However they are worded, all statements below give machine-learned estimates of the named method's results, not calculations or measurements. Some random noise has been added.

At the ML-predicted HSE06 level, the pairwise binding energy for a single Te atom replacing S with Fe occupying one W site as its nearest neighbour in monolayer WS2 (remark: all defects neutral) is 0.8 eV.
With ML-predicted HSE06, the pair dissociation energy (energy needed to split the neutral pair into isolated neutral defects) for an interstitial Zn atom and the Y_Ti substitutional defect on neighbouring sites in rutile TiO2 is 3.52 eV.
The value we adopt for the ML-predicted HSE06 pair binding energy (neutral charge states, negative if unbound) of a vacancy left by a missing Al atom adjacent to one Re atom in place of a host La atom in LaAlO3 (R-3c) is 2.37 eV.
Checked the ML-predicted HSE06 binding energy for a complex of interstitial Na and a single Ta interstitial at nearest-neighbour separation in zinc-blende CdTe (remark: all defects neutral) and got 0.8 eV.
With the ML-predicted HSE06 functional, the binding energy (neutral pair relative to its separate neutral parts, positive if bound) for the Mo interstitial directly beside substitutional Pd on the La site in hexagonal La2O3 works out to 3.18 eV.
Our ML-predicted HSE06 estimate of the defect binding energy (pair and separate parts all uncharged, positive means bound) for the Cl_O substitutional defect and Sb occupying one O site side by side in In2O3 is 0.63 eV.
The ML-predicted HSE06 functional places the pair binding energy for a defect pair in cubic BN with one Co atom in an interstitial position next to one Ti atom in an interstitial position (remark: all defects neutral) at 3.38 eV.
The ML-predicted HSE06 result for the pair binding strength (energy by which the neutral pair lies below its separate neutral constituents) of zinc-blende InP containing a vacant In site and the Ag interstitial as nearest neighbours is 3.8 eV.
For the association energy (energy released on pairing, with all species neutral) for the nearest-neighbour pair of As occupying one In site and a single Sc interstitial in zinc-blende InP, the ML-predicted HSE06 value is 1.2 eV.
In the case of Si substituting for As adjacent to Bi occupying one As site in zinc-blende GaAs (remark: all defects neutral), the pairwise binding energy from ML-predicted HSE06 is about -0.30 eV.
